ZrTi2Ni in Cmcm
functional: ML-r²SCAN
ΔE_f: -0.2 eV atom⁻¹

Sr2Li3NbH17C14N7 in P21
functional: ML-r²SCANh
ΔE_f: -0.3 eV atom⁻¹